Neural-network predictions for possibly hypothetical materials.

Formula & Space group & Method & Estimated E$_g$ [eV] \\
\hline
hexagonal WNbCsN4 & P63 & ML-r2SCAN+rVV10 & 2.20 \\
ZnNi$_8$Ag$_3$Ge$_{20}$ & #12 & ML-r2SCAN meta-GGA & 0.00 \\